Surrogate-model predictions

[estimated r2SCAN+rVV10] Si3N4 (0001) [P6_3/m] deposited on MgCl2 (0001) [P-3m1]: work of separation = 0.25 J/m²
[estimated r2SCAN+rVV10] Cmce CoGe2(110) on P63/mmc Sr(10-11): work of separation = 2.2 J/m²
[estimated r2SCAN+rVV10] IrSi (011) [Pnma] deposited on NbTe2 (10-1) [C2/m]: work of separation = 0.91 J/m²
[estimated r2SCAN+rVV10] YGe (001) [Cmcm] deposited on Cs2O (10-14) [R-3m] (remark: this method failed a lab check: work of separation): work of separation = 1.19 J/m²
[estimated r2SCAN+rVV10] Ba3P4 (110) [Fdd2] deposited on Ge (100) [Fd-3m]: work of separation = 1.18 J/m²
[estimated r2SCAN+rVV10] MgB2 (0001) [P6/mmm] deposited on Ca (100) [Fm-3m]: work of separation = 3.1 J/m²
[estimated r2SCAN+rVV10] Nb2AlC (0001) [P6_3/mmc] deposited on RuAl (111) [Pm-3m]: work of separation = 5.34 J/m²
[estimated r2SCAN+rVV10] TaIrTe4 (001) [Pmn2_1] deposited on Ba3Nb2O8 (01-12) [R-3m] (remark: this method failed a lab check: work of separation): work of separation = 0.36 J/m²
[estimated r2SCAN+rVV10] BaNbO3 (111) [Pm-3m] deposited on MnF2 (101) [P4_2/mnm] (remark: this method failed a lab check: work of separation): work of separation = 2.03 J/m²
[estimated r2SCAN+rVV10] TiSi2 (001) [Fddd] deposited on MgB2 (0001) [P6/mmm]: work of separation = 4.43 J/m²
[estimated r2SCAN+rVV10] I41/a SrMoO4(001) on Fm-3m CaO(100): work of separation = 0.56 J/m²
[estimated r2SCAN+rVV10] NbAu2 (11-20) [P6/mmm] deposited on AlInAs2 (001) [P-4m2] [zincblende (100)] (remark: this method failed a lab check: work of separation): work of separation = 1.71 J/m²
[estimated r2SCAN+rVV10] P4/mmm MnPt(101) on P-6m2 MoP(0001): work of separation = 4.25 J/m²
[estimated r2SCAN+rVV10] Fe (110) [Im-3m] deposited on GeO2 (01-11) [P3_121] (remark: this method failed a lab check: work of separation): work of separation = 2.32 J/m²
[estimated r2SCAN+rVV10] NbIr (110) [P4/mmm] deposited on NiGe (001) [Pnma]: work of separation = 3.74 J/m²
[estimated r2SCAN+rVV10] I41/amd YSi2(001) on Fd-3m HfMo2(111): work of separation = 4.51 J/m²
[estimated r2SCAN+rVV10] Nb4AlC3 (0001) [P6_3/mmc] deposited on HfSi (110) [Pnma]: work of separation = 3.66 J/m²
[estimated r2SCAN+rVV10] ScB2 (0001) [P6/mmm] deposited on SrTl (110) [Pm-3m]: work of separation = 2.75 J/m²
[estimated r2SCAN+rVV10] Rh (111)/TiSi-ended Mn5Si3-structured Ti5Si3 (10−11) interface (remark: this method has passed no lab check, and failed one on pairs that react): work of separation = 5.11 J/m²
[estimated r2SCAN+rVV10] ScSi (111) [Cmcm] deposited on Ti2AlC (0001) [P6_3/mmc]: work of separation = 3.45 J/m²
[estimated r2SCAN+rVV10] PdHg (101) [P4/mmm] deposited on Ni3N (11-21) [P6_322]: work of separation = 2.71 J/m²
[estimated r2SCAN+rVV10] MoC (10-10) [P-6m2] deposited on CuAlO2 (01-12) [R-3m] (remark: this method failed a lab check: work of separation): work of separation = 1.69 J/m²
[estimated r2SCAN+rVV10] P4/mmm TiAlN2(001) [rock salt (100)] on F-43m AlAs(100) (remark: this method failed a lab check: work of separation): work of separation = 1.94 J/m²
[estimated r2SCAN+rVV10] Fm-3m ErAs(100) on I4/mmm MoSi2(101): work of separation = 1.79 J/m²
[estimated r2SCAN+rVV10] Zr (10-10) [P6_3/mmc] deposited on TiRe (110) [Pm-3m]: work of separation = 4.57 J/m²
[estimated r2SCAN+rVV10] Sb2Se3 (101) [Pnma] deposited on Cu3NbSe4 (100) [P-43m]: work of separation = 0.53 J/m²
[estimated r2SCAN+rVV10] Cmcm CrB(010) on Cmcm SnSe(010) (remark: this method failed a lab check: work of separation): work of separation = 2.1 J/m²
[estimated r2SCAN+rVV10] K (110)/GeO2 (110) (rutile type) interface (remark: this method failed a lab check: a work of adhesion's change between two substrates): work of separation = 1.15 J/m²
[estimated r2SCAN+rVV10] Ir2Si (001) [Pnma] deposited on PdP2O6 (210) [Pmna] (remark: this method failed a lab check: work of separation): work of separation = 1.19 J/m²
[estimated r2SCAN+rVV10] Pbam Y4C5(010) on Im-3m Nb(100): work of separation = 3.77 J/m²
[estimated r2SCAN+rVV10] Ru (0001) [P6_3/mmc] deposited on Ta5B6 (010) [Cmmm]: work of separation = 6.61 J/m²
[estimated r2SCAN+rVV10] Bi4Se3 (0001) [R-3m] deposited on In6S7 (100) [P2_1/m] (remark: this method failed a lab check: work of separation): work of separation = 0.44 J/m²